{"formula": "Cmc21 Cs2S3 (010)/F-43m SiC (110)", "xc": "ML-r2SCAN+rVV10", "remark": "this method failed a lab check", "ideal work of separation (W_sep) [J/m^2]": 0.70}
{"formula": "Fm-3m Cu (100)/Fm-3m CaTe (100)", "xc": "ML-r2SCAN+rVV10", "remark": "this method failed a lab check", "ideal work of separation (W_sep) [J/m^2]": 1.08}
{"formula": "Cmcm ZrSi2 (010)/Fm-3m Ac (100)", "xc": "ML-r2SCAN+rVV10", "remark": "this method failed a lab check", "ideal work of separation (W_sep) [J/m^2]": 2.99}
{"formula": "Pmmn Cu3Sn (100)/P63/mcm Hf5Si3 (0001)", "xc": "ML-r2SCAN+rVV10", "remark": "this method failed a lab check", "ideal work of separation (W_sep) [J/m^2]": 3.13}
{"formula": "Pnna BiNbO4 (010)/F-43m AlP (111)A, lattice match 2", "xc": "ML-r2SCAN+rVV10", "remark": "this method failed a lab check", "ideal work of separation (W_sep) [J/m^2]": 1.65}
{"formula": "R-3m RbErS2(0001) on P21 Te2O5(001), fit 2", "xc": "ML-r2SCAN+rVV10", "remark": "this method failed a lab check", "ideal work of separation (W_sep) [J/m^2]": 0.49}
{"formula": "Immm RbO (001)/Fm-3m MgO (100)", "xc": "ML-r2SCAN+rVV10", "remark": "this method failed a lab check", "ideal work of separation (W_sep) [J/m^2]": 0.18}
{"formula": "Fm-3m Al (111)/P4/mmm K2PdCl4 (001)", "xc": "ML-r2SCAN+rVV10", "remark": "this method failed a lab check", "ideal work of separation (W_sep) [J/m^2]": 0.17}
{"formula": "P4/mbm Ta3B2 (111)/R-3m PdCoO2 (01-12)", "xc": "ML-r2SCAN+rVV10", "remark": "this method failed a lab check", "ideal work of separation (W_sep) [J/m^2]": 3.60}
{"formula": "Fd-3m HfW2 (100)/C2/c Ba2ZnO3 (001)", "xc": "ML-r2SCAN+rVV10", "remark": "this method failed a lab check", "ideal work of separation (W_sep) [J/m^2]": 2.44}
{"formula": "Pm-3m NiAl (110)/F-43m LuNiSb (100), lattice match 4", "xc": "ML-r2SCAN+rVV10", "remark": "this method failed a lab check", "ideal work of separation (W_sep) [J/m^2]": 2.34}
{"formula": "Cc Ga2Se3 (010)/R-3m BaGeF6 (01-12)", "xc": "ML-r2SCAN+rVV10", "remark": "this method failed a lab check", "ideal work of separation (W_sep) [J/m^2]": 0.41}
{"formula": "Fm-3m Rh (111)/Pbca PdS2 (001)", "xc": "ML-r2SCAN+rVV10", "remark": "this method failed a lab check", "ideal work of separation (W_sep) [J/m^2]": 1.99}
{"formula": "Pm-3m YPt3(100) on F-43m BeS(110)", "xc": "ML-r2SCAN+rVV10", "remark": "this method failed a lab check", "ideal work of separation (W_sep) [J/m^2]": 1.55}
{"formula": "Fm-3m Rb2O (100)/Fd-3m Ge (100), lattice match 4", "xc": "ML-r2SCAN+rVV10", "remark": "this method failed a lab check", "ideal work of separation (W_sep) [J/m^2]": 0.58}
{"formula": "C2/m Al2O3 (100)/P21/c Pb2O3 (100)", "xc": "ML-r2SCAN+rVV10", "remark": "this method failed a lab check", "ideal work of separation (W_sep) [J/m^2]": 0.56}
{"formula": "Im-3m Mo(111) on R-3m BaSiF6(11-20)", "xc": "ML-r2SCAN+rVV10", "remark": "this method failed a lab check", "ideal work of separation (W_sep) [J/m^2]": 0.56}
{"formula": "Pm-3m TmAu (110)/I4/mmm Sr3Ti2O7 (001), lattice match 2", "xc": "ML-r2SCAN+rVV10", "remark": "this method failed a lab check", "ideal work of separation (W_sep) [J/m^2]": 1.64}
{"formula": "Pm-3n Nb3Ge(110) on P212121 BaGeO3(001)", "xc": "ML-r2SCAN+rVV10", "remark": "this method failed a lab check", "ideal work of separation (W_sep) [J/m^2]": 1.51}
{"formula": "Fm-3m NaI(110) on R-3m KLaO2(10-14)", "xc": "ML-r2SCAN+rVV10", "remark": "this method failed a lab check", "ideal work of separation (W_sep) [J/m^2]": 0.35}
{"formula": "I41/amd WB (001)/Pm-3m MgAg (100)", "xc": "ML-r2SCAN+rVV10", "remark": "this method failed a lab check", "ideal work of separation (W_sep) [J/m^2]": 2.50}
{"formula": "Fm-3m TiN (100)/Cmce P (010)", "xc": "ML-r2SCAN+rVV10", "remark": "this method failed a lab check", "ideal work of separation (W_sep) [J/m^2]": 0.82}
{"formula": "Fd-3m TiW (111) [bcc (111)]/I41/amd ThCl4 (101)", "xc": "ML-r2SCAN+rVV10", "remark": "this method failed a lab check", "ideal work of separation (W_sep) [J/m^2]": 1.14}
{"formula": "R-3 CaSnF6 (01-12)/Pbam PbZrO3 (100)", "xc": "ML-r2SCAN+rVV10", "remark": "this method failed a lab check", "ideal work of separation (W_sep) [J/m^2]": 0.58}
{"formula": "Fm-3m SrF2 (110)/P6/mmm NdGa2 (10-11), lattice match 3", "xc": "ML-r2SCAN+rVV10", "remark": "this method failed a lab check", "ideal work of separation (W_sep) [J/m^2]": 0.78}
{"formula": "C2/m NbSb2(20-1) on Pmmn Ag3Sn(100)", "xc": "ML-r2SCAN+rVV10", "remark": "this method failed a lab check", "ideal work of separation (W_sep) [J/m^2]": 1.34}
{"formula": "C2/c CaAl4O7 (100)/F-43m AlP (100)", "xc": "ML-r2SCAN+rVV10", "remark": "this method failed a lab check", "ideal work of separation (W_sep) [J/m^2]": 1.35}
{"formula": "P63/mmc Zr2InN (0001)/P3121 AlPO4 (10-10)", "xc": "ML-r2SCAN+rVV10", "remark": "this method failed a lab check", "ideal work of separation (W_sep) [J/m^2]": 1.53}
{"formula": "R-3m SrCN2 (01-12)/P-6m2 WC (10-10)", "xc": "ML-r2SCAN+rVV10", "remark": "this method failed a lab check", "ideal work of separation (W_sep) [J/m^2]": 1.10}
{"formula": "C2/m NbAs2 (10-1)/I4/mmm Bi2O2Te (101)", "xc": "ML-r2SCAN+rVV10", "remark": "this method failed a lab check", "ideal work of separation (W_sep) [J/m^2]": 0.53}
{"formula": "Imma SiB3 (110)/F-43m HoNiSb (110)", "xc": "ML-r2SCAN+rVV10", "remark": "this method failed a lab check", "ideal work of separation (W_sep) [J/m^2]": 2.45}
{"formula": "Fm-3m Cu(110) on P-3m1 HfSe2(0001)", "xc": "ML-r2SCAN+rVV10", "remark": "this method failed a lab check", "ideal work of separation (W_sep) [J/m^2]": 1.03}